Machine-learning estimates, not calculations

Compound, Space group, System, Functional, Result
4H-SiC, -, 1NN complex of an extra Cl atom between lattice sites with the C vacancy, ML-HSE06, binding energy of the pair in charge state +2 2.27 eV
zinc telluride, -, vanadium interstitial defect next to a Ni interstitial defect, ML-estimated HSE06, E_b for Niᵢ• + vanadiumᵢ• ⇌ (Niᵢ–vanadiumᵢ)•• (energy released on pairing) 0.09 eV
wurtzite AlN, -, Ba in place of one Al atom next to a Ca_Al substitution, estimated HSE06, "binding energy, neutral complex from neutral partners 0.74 eV"
β-Si3N4, P63/m, nearest-neighbour configuration of the In-on-Si substitution and the In_Si substitutional defect, ML-HSE06, "energy lowering upon pairing, In_Si(-1) + In_Si(0) → In_Si–In_Si(-1) 0.14 eV"
wurtzite GaN, P63mc, "Be on Ga's site next to interstitial vanadium (V, which isn't a vacancy)", ML-predicted hybrid DFT (HSE06), E_bind for EF at the CBM (positive if bound) 1.21 eV
monoclinic HfO2, -, La_Hf-O_i complex, ML-predicted HSE06, binding energy (positive if they attract) (Fermi level at mid-gap) 0.17 eV
theta-Al2O3, -, fluorine at an oxygen site beside carbon on the oxygen site, ML-HSE06, binding energy (positive if they attract) (Fermi level at mid-gap) 0.48 eV
"crystalline InGaZnO4, with Ga and Zn ordered in rows", -, Fe on In's site next to Ta on In's site, ML-estimated HSE06, binding energy (positive if they attract) (Fe_In(-1) + Ta_In(+2) → Fe_In–Ta_In(+1)) 0.88 eV
2H-WS2, -, substitutional selenium on the sulfur sublattice next to interstitial hydrogen, ML-estimated HSE06, binding energy (positive if they attract) (Se_S(0) + H_i(-1) → Se_S–H_i(-1)) 0.06 eV
cubic GaP, -, one I atom in place of a host P atom immediately neighbouring the Ta-on-Ga substitution, surrogate HSE06, complex binding energy with E_F at the valence band's top -1.34 eV
HfZrO4, Pc, "nearest-neighbour configuration of substitutional Ag on the Zr site and Ag at a site normally held by Zr, an ordered alloy", ML-predicted HSE06, binding energy of the pair in charge state 0 0.9 eV
CuAu-I ordered InGaAs2, P-4m2, "Sr in place of one Ga atom next to a H_i interstitial, an ordered alloy", estimated HSE06, binding energy with pair and constituents neutral 1.28 eV
bixbyite Y2O3, -, first-neighbour pair formed by Zn at a site normally held by Y and an extra Fe atom between lattice sites, ML-predicted HSE06, neutral binding energy 3.78 eV
bulk 2H-MoS2, -, P at a Mo site next to interstitial Fe, ML-predicted HSE06, binding energy of the neutral pair 1.86 eV
hexagonal La2O3, -, interstitial Cl next to interstitial Co, surrogate HSE06, charge-conserving binding energy for Cl_i(+1) + Co_i(+1) → Cl_i–Co_i(+2) 0.36 eV
quartz-type germanium(IV) oxide, -, vanadium in an interstitial position neighboring Fe in an interstitial position, surrogate HSE, binding energy (positive if they attract) (Fe_i(0) + vanadium_i(0) → Fe_i–vanadium_i(0)) 0.85 eV